Estimated by a model fitted to DFT

Q: What does ML-predicted HSE06 give for the +3 state of the interstitial Mn atom in GeO2 (rutile)?
A: The kinetic barrier to long-range diffusion is 0.87 eV.

Q: What does ML-estimated HSE06 give for the first-neighbour pair formed by substitutional Al on the Hf site and the N interstitial in monoclinic HfO2?
A: The binding energy of the complex formed via Al_Hf(-1) + N_i(-1) → Al_Hf–N_i(-2) is 0.33 eV.

Task: estimate the estimated HSE06 result for a nearest-neighbor pair of interstitial Ni and K replacing a Zr atom in monoclinic ZrO2 (remark: shallow levels aren't counted).
Answer: transition level above valence band (-2/-3) 3.82 eV

Q: What does ML-HSE06 give for a nearest-neighbor pair of substitutional magnesium on the gallium sublattice and boron at a gallium site in beta-Ga2O3 (C2/m)?
A: The binding energy at E_F = mid-gap is 0.16 eV.

Q: What does ML-estimated HSE06 give for a complex of a Ba_C substitution and a Zr_C substitution in 3C-SiC (F-43m)?
A: The binding energy (positive if they attract) (Ba_C(+1) + Zr_C(+1) → Ba_C–Zr_C(+2)) is 1.39 eV.

Q: What does ML-estimated HSE06 give for interstitial H next to interstitial Ni in silicon (remark: shallow levels aren't counted)?
A: The +1/-1 thermodynamic level (from VBM) is 0.63 eV.

Task: estimate the surrogate r2SCAN result for interstitial Br with charge +1 in zinc-blende BAs.
Answer: migration energy 1.77 eV

Task: estimate the ML-estimated r2SCAN result for As_O with a neighbouring V_O carrying total charge +3 in Al2O3 (R-3c) (corundum).
Answer: migration enthalpy 2.63 eV

Q: What does ML-HSE06 give for zirconium substituting for silicon beside gallium at an oxygen site in alpha-quartz SiO2?
A: The binding energy of the 0 complex is 0.75 eV.

Q: What does ML-predicted HSE06 give for a nearest-neighbor pair of selenium in place of one phosphorus atom and a Mg_Ga substitution in zinc-blende GaP (F-43m)?
A: The neutral complex dissociation energy is 2.91 eV.

Task: estimate the ML-estimated HSE06 result for the 1NN complex of one Ge atom in place of a host Si atom with an interstitial Na atom in HfSiO4 (I41/amd) (remark: shallow levels aren't counted).
Answer: transition level above valence band (+1/-1) 5.24 eV

Q: What does ML-predicted HSE06 give for the Na_Ga-V_Ga complex in wurtzite GaN?
A: The binding energy of the -4 complex is -1.11 eV.

Task: estimate the ML-predicted HSE06 result for the V_O defect as a nearest neighbour of an interstitial K atom in bixbyite In2O3.
Answer: binding energy (positive if they attract) (between neutral defects) -0.03 eV

Task: estimate the ML-estimated HSE06 result for molybdenum in place of one gallium atom paired with a copper interstitial in zinc-blende GaAs (remark: shallow levels aren't counted).
Answer: ε(+2/+1) referenced to the valence band edge 0.41 eV